# ML estimates for possibly hypothetical materials

Q: What does ML-r²SCAN give for non-crystalline Si₀.₂₉N₀.₄₃O₀.₁H₀.₁₈ (2.982 g/cc) (remark: a learned potential made the glass)?
A: The static dielectric constant is 7.34.

Q: What does ML-r²SCAN give for non-crystalline In₀.₆₉Ta₀.₁₉Zn₀.₀₆Ga₀.₀₆O₁.₆₆ (remark: a learned potential made the glass)?
A: The static dielectric constant is 17.3.

Task: estimate the ML-r²SCAN result for amorphous B38Fe35Ba27 oxynitride with 8% N (remark: a learned potential made the glass).
Answer: static dielectric constant 10.6

Task: estimate the ML-r²SCAN result for non-crystalline Ta₀.₅₃Zr₀.₂₂Te₀.₁₃La₀.₁₂O₂.₂₀₅ (remark: a learned potential made the glass).
Answer: static dielectric constant 20.0

Q: What does ML-r²SCAN give for melt-quenched amorphous In2O3-ZnO-ZrO2-Ga2O3 (molar ratio 38.3:44:14.2:3.5) (remark: a learned potential made the glass)?
A: The static dielectric constant is 16.2.

Task: estimate the ML-r²SCAN result for non-crystalline Sn₀.₇₇Zn₀.₁₃Ga₀.₀₅Al₀.₀₅O₁.₈₂ (remark: a learned potential made the glass).
Answer: static dielectric constant 14.3

Q: What does ML-r²SCAN give for non-crystalline Ge₀.₄₉Te₀.₁₄Se₀.₂₃S₀.₁₄ (remark: a learned potential made the glass)?
A: The static dielectric constant is 22.3.

Task: estimate the ML-r²SCAN result for non-crystalline Ti₀.₆₃Hf₀.₂₄Ta₀.₁₃O₂.₀₆₅ (remark: a learned potential made the glass).
Answer: static dielectric constant 25.4